# Approximate values from a learned model for known or invented materials (not first-principles results)

We ran ML-r²SCAN and r²SCAN+rVV10 on BiRbSe$_{2}$ in P6$_{3}$/mmc, no. 194 and found that its total (electronic + ionic) dielectric constant is 32. When GaMgH$_{5}$ in P2$_{1}$/c, no. 14 is calculated with ML-DFT (r2SCAN), the total (electronic + ionic) dielectric constant is 8. We ran ML-r²SCAN and HSE06 on Mg5Sc2Mn4Cr7S22 in P-1 and found that its total (electronic + ionic) dielectric constant is 13. We ran ML-r²SCAN and HSE06 on AuK$_{3}$O$_{2}$ in P4$_{1}$2$_{1}$2, no. 92 and found that its total (electronic + ionic) dielectric constant is 7.